Predictions of a model fitted to DFT for known or invented materials (not calculations).

Task: estimate the ML-DFT (r2SCAN) result for a neutral C monovacancy in Th₂Mo₆Ir₆C₃Se (space group R3̄, rhombohedral) (carbon chemical potential at its upper limit).
Answer: defect formation energy 1.14 eV

Q: What does ML-DFT (r2SCAN) give for a neutral Zn monovacancy in Ba₂TiZn₃ (space group Fmmm, orthorhombic) (zinc chemical potential at its upper limit)?
A: The defect formation energy is 0.88 eV.

Q: What does ML-DFT (r2SCAN) give for a neutral O vacancy in Ca3Ge9Mo4N2O12 (space group Immm) (O-rich)?
A: The defect formation energy is 4.24 eV.

Q: What does ML-DFT (r2SCAN) give for a neutral Ta monovacancy in Ta₄Si (space group Cmmm, orthorhombic) (tantalum chemical potential at its upper limit)?
A: The defect formation energy is 2.51 eV.

Q: What does ML-DFT (r2SCAN) give for a neutral Sc monovacancy in Sc₂WN₄ (space group Fmm2, orthorhombic) (scandium chemical potential at its upper limit)?
A: The defect formation energy is 8.69 eV.

Q: What does ML-DFT (r2SCAN) give for a neutral S monovacancy in RbPS₂ (space group Pnma, orthorhombic) (sulfur chemical potential at its upper limit)?
A: The defect formation energy is 1.36 eV.

Task: estimate the ML-DFT (r2SCAN) result for a neutral Hf monovacancy in BHf₇P₈ (space group Fm3̄m, cubic) (hafnium chemical potential at its upper limit).
Answer: defect formation energy 3.18 eV

Q: What does ML-DFT (r2SCAN) give for a neutral Pt vacancy in ZrSi3B2Pt5 (space group I4/mcm) (Pt-rich)?
A: The defect formation energy is 1.56 eV.